crystal	method	remark	hole barrier from the first layer into the second [eV]
Mg<sub>0.375</sub>Zn<sub>0.625</sub>S–In<sub>0.25</sub>Ga<sub>0.75</sub>As<sub>0.5625</sub>Sb<sub>0.4375</sub> heterointerface, coherently strained to (001)-oriented In<sub>0.25</sub>Ga<sub>0.75</sub>As	ML-HSE06 + SOC	this method failed a lab check	-2.16
AlSb<sub>0.9375</sub>As<sub>0.0625</sub>–Al<sub>0.0625</sub>Ga<sub>0.9375</sub>As<sub>0.875</sub>P<sub>0.125</sub> heterointerface, coherently strained to (001)-oriented InAs	ML-HSE06 + SOC	this method failed a lab check	-0.11
Ge/Si0.5625Ge0.4375 on Si0.21875Ge0.78125(110)	ML-HSE06 + SOC	this method failed a lab check	0.45
In<sub>0.625</sub>Al<sub>0.1875</sub>Ga<sub>0.1875</sub>As–AlSb<sub>0.5</sub>As<sub>0.5</sub> heterointerface, coherently strained to (001)-oriented GaAs	ML-HSE06 + SOC	this method failed a lab check	-0.11
Ga<sub>0.1875</sub>In<sub>0.8125</sub>As–MgTe<sub>0.375</sub>S<sub>0.625</sub> heterointerface, coherently strained to (110)-oriented InP	ML-HSE06 + SOC	this method failed a lab check	1.13
Cd<sub>0.25</sub>Mg<sub>0.75</sub>Se<sub>0.6875</sub>Te<sub>0.3125</sub>–Cd<sub>0.3125</sub>Hg<sub>0.6875</sub>Se heterointerface, coherently strained to (001)-oriented In<sub>0.625</sub>Al<sub>0.375</sub>As	ML-HSE06 + SOC	this method failed a lab check	-0.41
AlAs0.8125Sb0.1875/AlAs0.5Sb0.5 on In0.3125Ga0.6875As(001)	ML-HSE06 + SOC	this method failed a lab check	-0.36
In0.125Al0.5625Ga0.3125As/In0.8125Al0.1875As on In0.75Al0.25As(001)	ML-HSE06 + SOC	this method failed a lab check	0.01